According to ML-r²SCAN, Ca2Ge3Mg4Si2 [Cmmm] has a C33 of 117 GPa.
At the ML-r²SCAN level, Y8Cu23Bi3P6 [P4/mbm] shows a C33 of 161 GPa.
At the ML-r²SCAN level, Mg6Al5Ga8Ag2 [Imm2] shows a C33 of 104 GPa.
At the ML-r²SCAN level, FrCuCoS2 [I-4m2] shows a C33 of 64 GPa.
According to ML-r2SCAN+U, CaTi2Co3C2O12 [Cm] has a C33 of 208 GPa.
According to ML-r2SCAN+U, LaHo3Se4O14 [P-1] has a C33 of 129 GPa.
At the ML-r2SCAN+rVV10 level, La3GeBi [Cmcm] shows a C33 of 87 GPa.
At the ML-r²SCAN level, Zr8N5 [R-3m] shows a C33 of 321 GPa.
According to ML-r²SCAN, MgPt2In2 [Pmmn] has a C33 of 161 GPa.
At the ML-r²SCAN level, PtMg6Zn [P4/mmm] shows a C33 of 75 GPa.
At the ML-r²SCAN level, CaYNi4Ga2 [Pmm2] shows a C33 of 141 GPa.
According to ML-r2SCAN+U, Sr3GeO5 [I4cm] has a C33 of 145 GPa.
At the ML-r²SCAN level, CoPdBi4 [P2/m] shows a C33 of 98 GPa.
At the ML-r2SCAN+U level, Sr3TiCr2MoO10 [P-3m1] shows a C33 of 335 GPa.
According to ML-r²SCAN, Y4Cd2Bi4SO18 [R3] has a C33 of 140 GPa.
According to ML-r²SCAN, Sr4Tb3In [P4/mmm] has a C33 of 38 GPa.